Estimated by a model fitted to DFT

| compound | symmetry | case | functional | result |
|---|---|---|---|---|
| α-Al2O3 | R-3c | Sc on Al's site next to Zn on Al's site | ML-predicted HSE | binding energy (positive if they attract) (Sc_Al(0) + Zn_Al(+1) → Sc_Al–Zn_Al(+1)) 0.23 eV |
| Si (silicon) | - | complex formed by a N interstitial defect and a Ga substitutional (Nᵢ–Ga_Si) | ML-estimated HSE | binding energy (positive if they attract) (Fermi level at the conduction band's bottom) 0 eV |
| HfZrO4 | Pc | Fe on Hf's site next to Zn on Hf's site, an ordered alloy | estimated HSE | binding energy (positive if they attract) (Fe_Hf(+1) + Zn_Hf(+2) → Fe_Hf–Zn_Hf(+3)) 0.14 eV |
| α-quartz germanium dioxide | P3₁21 | complex formed by Ti incorporated on the Ge sublattice and Ti incorporated on the Ge sublattice (Ti_Ge–Ti_Ge) | ML-estimated HSE | binding energy (positive if they attract) (Fermi level at mid-gap) 0.04 eV |
| GaN (gallium nitride) | - | complex formed by P incorporated on the Ga sublattice and In incorporated on the Ga sublattice (P_Ga–In_Ga) | estimated HSE | binding energy (positive if they attract) (Fermi level at mid-gap) 0.11 eV |
| polar orthorhombic hafnium oxide | Pca2₁ | complex formed by a Ni interstitial defect and Ti incorporated on the Hf sublattice (Niᵢ–Ti_Hf) | surrogate HSE | binding energy (positive if they attract) (Ti_Hf(-1) + Ni_i(0) → Ti_Hf–Ni_i(-1)) 0.55 eV |
| α-quartz silica | P3₂21 | complex formed by a Na interstitial defect and a F interstitial defect (Naᵢ–Fᵢ) | estimated HSE | binding energy (positive if they attract) (between neutral defects) 6.76 eV |
| AlN (aluminum nitride) | - | complex formed by Fe incorporated on the Al sublattice and Ba incorporated on the Al sublattice (Fe_Al–Ba_Al) | ML-HSE | binding energy (positive if they attract) (Ba_Al(0) + Fe_Al(0) → Ba_Al–Fe_Al(0)) 0.54 eV |
| rutile (titanium dioxide) | - | complex formed by an O self-interstitial and F incorporated on the O sublattice (Oᵢ–F_O) | surrogate HSE | binding energy (positive if they attract) (between neutral defects) 1.03 eV |
| ZnO (zinc oxide) | - | complex formed by an O vacancy defect and Cd incorporated on the Zn sublattice (Vac_O–Cd_Zn) | ML-predicted HSE | binding energy (positive if they attract) (Cd_Zn(0) + v_O(+2) → Cd_Zn–v_O(+2)) 0.26 eV |
| baddeleyite (zirconia) | - | complex formed by Ta incorporated on the Zr sublattice and Cd incorporated on the Zr sublattice (Ta_Zr–Cd_Zr) | ML-estimated HSE | binding energy (positive if they attract) (Fermi level at mid-gap) 0.55 eV |
| HfSiO₄ (hafnium silicate) | I4₁/amd | complex formed by a C interstitial defect and Mg incorporated on the Hf sublattice (Cᵢ–Mg_Hf) | ML-predicted HSE | binding energy (positive if they attract) (Mg_Hf(-2) + C_i(+1) → Mg_Hf–C_i(-1)) 1.77 eV |
| 4H-SiC | P63mc | Nb on Si's site next to Ta on Si's site | ML-estimated HSE | binding energy (positive if they attract) (Fermi level at the valence band's top) -0.2 eV |